Surrogate-model predictions

Within estimated HSE06, the 1NN complex of a single Ag atom replacing C with a single Be atom replacing Si in 3C-SiC (remark: shallow levels aren't counted) is found to have a +1/0 ionization level above the VBM of 0.75 eV.

A complex of Ag replacing a Ga atom and Zr at a Ga site in wurtzite GaN was studied in surrogate HSE06 (remark: shallow levels aren't counted), where its ε(+1/0) above the valence band maximum equals 0.46 eV.

Within estimated HSE06, the Nb_Al-Al_i complex in w-AlN (remark: shallow levels aren't counted) is found to have a transition level for 0/-1 relative to the VBM of 4.97 eV.

Mg at a site normally held by Hf directly beside the P_Hf substitutional defect in monoclinic HfO2 was studied in ML-HSE06 (remark: shallow levels aren't counted), where its ε(+1/-1) above the valence band maximum equals 1.33 eV.